Calculated results with some random noise added

## diamond-cubic germanium in Fd-3m, W(i) migration, q=0
approximate DFT-r2SCAN results
remark: At the highest saddle the closed shell isn't the lowest electronic state; If the spin changes on the way, to 2 unpaired electrons, the barrier in r2SCAN in the smaller cell could be as low as 0.76 eV; If the spin changes on the way, to 4 unpaired electrons, the barrier in r2SCAN in the smaller cell could be as low as 0.84 eV
three-dimensional migration energy: 0.93 eV

## HfO2 in P21/c, He migration by the interstitial mechanism, monoclinic, charge 0
approximate DFT-r2SCAN results
migration barrier within the (1 0 0) plane: 1.29 eV

## hexagonal lanthanum(III) oxide in P-3m1, diffusion of the Hf(La)-V(La) complex, q=-2
approximate DFT-r2SCAN results
migration barrier within the (0 0 1) plane: 1.45 eV